These calculated values have been blurred a little, so none is exact

{"formula": "monoclinic IGZO", "sg": "#10", "case": "oxygen divacancy, an ordered alloy", "xc": "approximate HSE06", "remark": "v_O–v_O(+4) may not be converged", "binding energy (positive if they attract) (Fermi level at the valence band's top) [eV]": -0.48}
{"formula": "zinc-blende gallium antimonide", "case": "Ga monovacancy complexed with a H interstitial", "xc": "approximate HSE06", "binding energy (positive if they attract) (v_Ga(-2) + H_i(+1) → v_Ga–H_i(-1)) [eV]": 1.35}
{"formula": "w-aluminum nitride", "case": "O-on-N substitution complexed with a N monovacancy", "xc": "approximate HSE06", "binding energy (positive if they attract) (O_N(0) + v_N(-1) → O_N–v_N(-1)) [eV]": 2.1}
{"formula": "zinc-blende indium phosphide", "sg": "#216", "case": "Cd-on-In substitution complexed with a Sn-on-In substitution", "xc": "approximate HSE06", "binding energy (positive if they attract) (Cd_In(-1) + Sn_In(+1) → Cd_In–Sn_In(0)) [eV]": 0.59}
{"formula": "monoclinic hafnium oxide", "sg": "#14", "case": "Y-on-Hf substitution complexed with an O monovacancy", "xc": "approximate HSE06", "binding energy (positive if they attract) (Fermi level at the conduction band's bottom) [eV]": -0.51}
{"formula": "monoclinic zirconia", "sg": "#14", "case": "C-on-O substitution complexed with an O monovacancy", "xc": "approximate HSE06", "binding energy (positive if they attract) (C_O(-2) + v_O(+1) → C_O–v_O(-1)) [eV]": 0.8}
{"formula": "hexagonal La2O3", "sg": "P-3m1", "case": "N on O's site next to a vacancy of O", "xc": "approximate HSE06", "remark": "N_O–v_O(+6) has rearranged away from the named sites; N_O–v_O(+6) may not be converged; N_O(+4) may not be converged; a level of N_O–v_O may be missing", "binding energy (positive if they attract) (N_O(+4) + v_O(+2) → N_O–v_O(+6)) [eV]": -0.59}
{"formula": "wurtzite zinc oxide", "sg": "#186", "case": "Ag-on-Zn substitution complexed with an In-on-Zn substitution", "xc": "approximate HSE06", "binding energy (positive if they attract) (Ag_Zn(-1) + In_Zn(+1) → Ag_Zn–In_Zn(0)) [eV]": 0.47}
{"formula": "HfSiO4", "sg": "I41/amd", "case": "Y on Hf's site next to interstitial H", "xc": "approximate HSE06", "binding energy (positive if they attract) (Y_Hf(-1) + H_i(+1) → Y_Hf–H_i(0)) [eV]": 0.61}
{"formula": "monoclinic HZO", "sg": "#7", "case": "Sr-on-Hf substitution complexed with a Ta-on-Hf substitution, an ordered alloy", "xc": "approximate HSE06", "remark": "the host may rearrange around Sr_Hf–Ta_Hf(+2); the host may rearrange around Sr_Hf(+1)", "binding energy (positive if they attract) (Sr_Hf(+1) + Ta_Hf(+1) → Sr_Hf–Ta_Hf(+2)) [eV]": 0.69}
{"formula": "4H-silicon carbide", "case": "B-on-C substitution complexed with Si on the C site", "xc": "approximate HSE06", "binding energy (positive if they attract) (between neutral defects) [eV]": 0.69}
{"formula": "tetragonal SrTiO3", "sg": "I4/mcm", "case": "Sc on Ti's site next to interstitial H", "xc": "approximate HSE06", "remark": "sensitive to the host's soft mode; the perfect host can distort, which the reference lacks", "binding energy (positive if they attract) (Sc_Ti(-1) + H_i(+1) → Sc_Ti–H_i(0)) [eV]": -0.27}
{"formula": "quartz (silica)", "sg": "#154", "case": "Ge-on-Si substitution complexed with a H interstitial", "xc": "approximate HSE06", "binding energy (positive if they attract) (Fermi level at the conduction band's bottom) [eV]": 0.39}
{"formula": "c-boron nitride", "case": "S-on-N substitution complexed with a Si-on-B substitution", "xc": "approximate HSE06", "binding energy (positive if they attract) (S_N(+1) + Si_B(-1) → S_N–Si_B(0)) [eV]": 0.68}
{"formula": "cubic gallium arsenide", "case": "As on the Ga site complexed with a Zn-on-Ga substitution", "xc": "approximate HSE06", "binding energy (positive if they attract) (As_Ga(+1) + Zn_Ga(-1) → As_Ga–Zn_Ga(0)) [eV]": 0.59}
{"formula": "cubic carbon", "sg": "#227", "case": "substitutional Al dopant complexed with a substitutional As dopant", "xc": "approximate HSE06", "binding energy (positive if they attract) (between neutral defects) [eV]": 3.8}
{"formula": "wurtzite gallium nitride", "case": "Be-on-Ga substitution complexed with a Be-on-Ga substitution", "xc": "approximate HSE06", "binding energy (positive if they attract) (Be_Ga(-1) + Be_Ga(-1) → Be_Ga–Be_Ga(-2)) [eV]": 0.06}
{"formula": "diamond cubic silicon", "case": "substitutional C dopant complexed with a substitutional S dopant", "xc": "approximate HSE06", "binding energy (positive if they attract) (C_Si(0) + S_Si(+1) → C_Si–S_Si(+1)) [eV]": 0.61}
{"formula": "sinoite (disilicon dinitride oxide)", "case": "B-on-Si substitution complexed with N on the O site", "xc": "approximate HSE06", "binding energy (positive if they attract) (B_Si(0) + N_O(+1) → B_Si–N_O(+1)) [eV]": 1.92}
{"formula": "beta-gallium oxide", "sg": "#12", "case": "Fe-on-Ga substitution complexed with a H interstitial", "xc": "approximate HSE06", "binding energy (positive if they attract) (between neutral defects) [eV]": 0.64}
{"formula": "anatase TiO2", "sg": "I41/amd", "case": "N on O's site next to Y on Ti's site", "xc": "approximate HSE06", "binding energy (positive if they attract) (N_O(+2) + Y_Ti(-1) → N_O–Y_Ti(+1)) [eV]": 0.73}
{"formula": "molybdenite (molybdenum disulfide)", "sg": "#194", "case": "Cl-on-S substitution complexed with a Ti-on-Mo substitution", "xc": "approximate HSE06", "binding energy (positive if they attract) (between neutral defects) [eV]": 1.81}
{"formula": "zinc-blende cadmium telluride", "case": "Ag-on-Cd substitution complexed with a H interstitial", "xc": "approximate HSE06", "binding energy (positive if they attract) (Fermi level at the conduction band's bottom) [eV]": 0.43}
{"formula": "2H-tungsten diselenide", "case": "selenium divacancy", "xc": "approximate HSE06", "binding energy (positive if they attract) (v_Se(0) + v_Se(0) → v_Se–v_Se(0)) [eV]": 0.26}
{"formula": "rutile germanium dioxide", "sg": "#136", "case": "F-on-O substitution complexed with an O monovacancy", "xc": "approximate HSE06", "binding energy (positive if they attract) (F_O(+1) + v_O(+2) → F_O–v_O(+3)) [eV]": -0.53}
{"formula": "sapphire (alumina)", "case": "Cl-on-O substitution complexed with an Al monovacancy", "xc": "approximate HSE06", "remark": "Cl_O–v_Al can rearrange into a lower defect; v_Al can rearrange into a lower defect", "binding energy (positive if they attract) (Cl_O(+1) + v_Al(0) → Cl_O–v_Al(+1)) [eV]": 3}
{"formula": "zinc-blende SiGe", "sg": "F-43m", "case": "vacancy of Ge next to a vacancy of Ge, an ordered alloy", "xc": "approximate HSE06", "remark": "v_Ge–v_Ge(0) can rearrange into a lower defect; v_Ge(0) can rearrange into a lower defect", "binding energy (positive if they attract) (v_Ge(0) + v_Ge(0) → v_Ge–v_Ge(0)) [eV]": 1.4}
{"formula": "diamond-cubic germanium", "case": "substitutional Al dopant complexed with a substitutional Si dopant", "xc": "approximate HSE06", "binding energy (positive if they attract) (Fermi level at the conduction band's bottom) [eV]": -0.17}
{"formula": "alpha-SnO", "sg": "P4/nmm", "case": "Y on Sn's site next to a vacancy of Sn", "xc": "approximate HSE06", "binding energy (positive if they attract) (Fermi level at the conduction band's bottom) [eV]": 1.01}
{"formula": "cubic scandium oxide", "sg": "#206", "case": "Zr-on-Sc substitution complexed with a Sc monovacancy", "xc": "approximate HSE06", "binding energy (positive if they attract) (Fermi level at the conduction band's bottom) [eV]": 0.39}
{"formula": "zinc-blende aluminum arsenide", "sg": "#216", "case": "Be-on-Al substitution complexed with an O-on-As substitution", "xc": "approximate HSE06", "binding energy (positive if they attract) (between neutral defects) [eV]": 2.69}